Please note that all values here are machine-learned estimates of the indicated method's results, not actual calculations or measurements. Some random noise has been added.

We consider a complex of one vacancy and four In on adjoining lattice sites in silicon with an extra vanadium atom between lattice sites attached, for which the surrogate HSE06 trapping energy (energy released when the neutral cluster binds one more neutral interstitial) is 1.2 eV.
For the boron-cadmium pair (BSi–CdSi) in silicon-I, the surrogate HSE06 E_b for neutral defects (energy released on pairing) is about 0.5 eV.
Our surrogate r²SCAN estimate of the interface segregation energy for one Al atom in place of a host Ge atom at the interface that Ge(110) forms with RhTe2 (remark: an idealized interface) is -0.2 eV.
The value we adopt for the surrogate r²SCAN segregation energy (energy change on moving the dopant from inside the semiconductor to its most stable interface site) of substitutional As on the Ge site in the interfacial region of HfGe2 (C49)/Ge(100) (remark: an idealized interface) is -2.1 eV.
The entry for F on O's site next to interstitial Mn in HfZrO4 (Pc, an ordered alloy) records the surrogate HSE06 Eb (energy released on pairing) for neutral pair from neutral constituents as 0.0 eV.
In surrogate r²SCAN+rVV10, the film-substrate work of separation (including relaxation, with the impurity remaining on the surface where it is more stable) associated with a film of Ag(111) on anti-rutile-structured Ti2N(101) with H at a coverage of 1/4 ML at the interface (remark: this method has passed no lab check, and failed one on pairs that react) is 1.8 J m-2.
At the surrogate HSE06 level, the binding energy (positive if they attract) (between neutral defects) for a vacancy of B next to Sb on As's site in cubic BAs (F-43m) is about 1.2 eV.
For the segregation energy of substitutional As at the plane of contact between a-La0.6Sc0.4O1.5 and SiGe(100) (remark: an idealized interface; a learned potential made the glass), surrogate r²SCAN yields -0.3 eV.
Based on surrogate r²SCAN, the relaxed work of adhesion for TiN(001) deposited over B at a dose of 8.2e14 cm^-2 on N-terminated TaN(10-12) (tungsten carbide type) (remark: not checked against measurements) is estimated at about 1.25 J m-2.
For the vacancy-Sr pair (VN–SrSi) in β-silicon nitride, surrogate HSE06 gives the pair binding energy (energy released on pairing) for neutral pair from neutral constituents as 7.12 eV.
